Learned estimates of DFT results for known or invented materials (not simulated directly)

We ran ML-HSE06 with spin–orbit coupling on the junction between In0.5Ga0.5As0.9375P0.0625 and InAlP (In content 93.75%), coherently strained to (001)-oriented InP (remark: this method failed a lab check) and found that its band offset CBM(second layer) − CBM(first layer) is 0.35 eV.
We ran ML-r2SCAN on MgGa3Y [Cmce, No. 64] and found that its ħω_p is 4.06 eV.